Estimated by a model fitted to DFT

Compound, Case, Functional, Result
monoclinic gallium(III) oxide, C dopant on a Ga site adjacent to a Mo dopant on a Ga site, estimated HSE06 hybrid DFT, pair binding energy (> 0 is attractive) for C(Ga) (q = +1) + Mo(Ga) (q = +3) ⇌ (C(Ga)–Mo(Ga)) (q = +4) -0.04 eV
2H-tungsten diselenide, Re dopant on a W site adjacent to a Ti dopant on a W site, ML-HSE06 hybrid DFT, "pair binding energy (> 0 is attractive) for p-type limit, E_F = E_v 0.26 eV"